Estimated by a model fitted to DFT

estimated HSE06 predicts that the Mn_i-Na_i complex in bulk 2H-WSe2 has a binding energy of the 0 complex of 0.15 eV.
ML-HSE06 gives the Be_C-F_Si complex in 4H-SiC a binding energy (positive if they attract) (Be_C(-2) + F_Si(0) → Be_C–F_Si(-2)) of 2.63 eV.
ML-estimated HSE06 gives Be on Sn's site next to Ga on Sn's site in litharge-type SnO a neutral complex dissociation energy of 0.2 eV.
ML-estimated HSE06 predicts that a single P atom replacing Hf next to interstitial Cr in polar orthorhombic HfO2 has a fixed-charge binding energy (q = -5) of 0.82 eV.
estimated HSE06 predicts that F at an interstitial site next to the Cl interstitial in wurtzite GaN has a pair binding energy at total charge -2 of 0.31 eV.
ML-predicted HSE06 predicts that S at a site normally held by O next to the Sc_Mg substitutional defect in rock-salt MgO has a binding energy for all-neutral constituents of 0.2 eV.
surrogate HSE06 gives the F_P-Se_P complex in zinc-blende GaP a binding energy (positive if they attract) (Fermi level at mid-gap) of 0.49 eV.
ML-estimated HSE06 predicts that O on S's site next to a vacancy of Zn in sphalerite (ZnS) has a binding energy of the pair in charge state -2 of 0.45 eV.